According to ML-r2SCAN, amorphous Si24.3Al14.3O44.2N17.2 (remark: a learned potential made the glass) has a predicted band gap including tail states of 3.7 eV.
According to ML-r2SCAN+D3, amorphous gallium-germanium-tellurium-selenium (8 at.% Ga, 26 at.% Ge, 52 at.% Te and 14 at.% Se) (remark: a learned potential made the glass) has a predicted band gap (tail states excluded) of 1.0 eV.
According to ML-r2SCAN+D3, amorphous silicon-tellurium-selenium (4 at.% Si, 65 at.% Te and 31 at.% Se) (remark: a learned potential made the glass) has a predicted band gap (tail states excluded) of 1.0 eV.
According to ML-HSE06, amorphous La19.1Si14.5Al5.5O51.2N9.8 (remark: a learned potential made the glass) has a predicted band gap including tail states of 4.5 eV.